# Neural-network predictions for materials that may not exist (not calculations)

amorphous Si91Al9 oxynitride with 30% N by ML-DFT-HSE06 (remark: a learned potential made the glass) → predicted gap with tail states 4.8 eV
(1 0 0) AgSnO5As surface (C2/c), from the bulk band edges by ML-DFT-HSE06 → ionization potential 7.2 eV
(1 0 0) W7Sc surface (P4/mmm) by ML-DFT-r2SCAN → work function 4.6 eV
HSbO2 (Pna21) by ML-DFT-r2SCAN → electronic permittivity by r2SCAN 4.2